A fitted model's guesses for known or invented materials (not first-principles results)

We ran ML-DFT-HSE06 on tetragonal CdAg2GeMo4S18 (#96) and found that its electronic permittivity is 6.27. We ran ML-DFT-r2SCAN on hexagonal PrAg2Zn3 (#191) and found that its plasma frequency is 5.20 eV. When the hexagonal TaSi2(10-10)/tetragonal AgAlSe2(101) interface is calculated with ML-r2SCAN+rVV10 with HSE06 band edges (remark: this method failed a lab check), the electron barrier is 0.88 eV. When amorphous Si65Zr29B6 oxynitride with 25% N is calculated with ML-DFT-r2SCAN (remark: a learned potential made the glass), the static dielectric constant is 8.8. When tetragonal RaMg2O3 (#112) is calculated with ML-r2SCAN, quasi-harmonic to first order, the mean linear thermal expansion at 300 K by r2SCAN is 9.3 10⁻⁶/K. When glassy Te0.83Ga0.13Si0.02As0.02 is calculated with an ML model of a learned potential, the density is 5.49 g/cm³. We ran ML-DFT-HSE06 on monoclinic BiSAt (#11) and found that its electronic permittivity is 9.2. We ran ML-r2SCAN+rVV10 with HSE06 band edges on cubic SrTe(100) deposited on tetragonal AlGaAs2(100) [zincblende (110)] and found that its valence offset (film less substrate) is -0.19 eV. We ran ML-DFT-HSE06 on triclinic Ge2WO5 (#1) and found that its formation energy is -1.63 eV/atom. We ran ML-r2SCAN+rVV10 on monoclinic HgCdTe2 (#6) (remark: without LO-TO splitting) and found that its highest zone-center phonon is 149 cm-1. When crystalline HfSn on amorphous ZrO2, with 2 interfacial O atoms per nm² is calculated with ML-DFT-r2SCAN (remark: a learned potential made the glass; this method failed a lab check), the effective work function is 3.60 eV. When tetragonal SrAgSn6 (#123) is calculated with ML-DFT-r2SCAN, the resistivity at 300 K is 44.1 μΩ cm. We ran ML-r2SCAN+U on Ni2IrO5 (P21/c) and found that its predicted band gap is 0.00 eV. We ran ML-r2SCAN+rVV10 on glassy Si0.85Fe0.15 (mass density 2.293 g cm⁻³) (remark: a learned potential made the glass) and found that its formation energy is 0.19 eV/atom. We ran ML-DFT-r2SCAN on tetragonal TiCr4Cu2Pt13 (#81) and found that its predicted band gap is 0.00 eV. When a SrZrxTi1−xO3 (x = 0.5)/SrHfO3 heterostructure, (001) orientation, at the in-plane lattice constant of K0.5Ag0.5NbO3 is calculated with an ML model of a dielectric-dependent hybrid + spin-orbit coupling (remark: this method failed a lab check), the electron barrier from the first layer into the second is 1.48 eV. When La on Ba's site in Ba2SiSe4 (P21/m) (in the growth that favours it most) is calculated with ML-r2SCAN+rVV10 with HSE06 band edges (remark: further charges may be stable), the formation energy with Fermi level in mid gap is 0.50 eV. When a ZrOs/AlP(001) Schottky contact is calculated with ML-DFT-r2SCAN, the interface energy is 0.87 J/m². We ran ML-r2SCAN with HSE06 band edges on a CuS/InGaAs2(001) Schottky contact (remark: this method failed a lab check) and found that its electron barrier is 0.00 eV. When bilayer CrPS3 is calculated with ML-r2SCAN+rVV10 (remark: this method failed a lab check), the work of separation is 0.270 J/m². When glassy Y0.42Zr0.3Ti0.28O1.79 is calculated with ML-r2SCAN with HSE06's shift (remark: a learned potential made the glass; this method failed a lab check), the predicted Tauc gap is 4.49 eV. When Nb5VO15 (Cc) is calculated with ML-DFT-HSE06, the predicted band gap is 3.52 eV. We ran ML-r2SCAN+rVV10 on delafossite PtCoO2(0001) deposited on tetragonal TaP(001) (remark: this method failed a lab check) and found that its work of separation is 6.91 J/m². We ran ML-HSE06 + spin-orbit coupling on an AlN/Mg0.1875Cd0.0625Zn0.75O heterostructure, (0001) orientation, at the in-plane lattice constant of ZnO (remark: this method failed a lab check) and found that its hole barrier from the first layer into the second is -0.30 eV.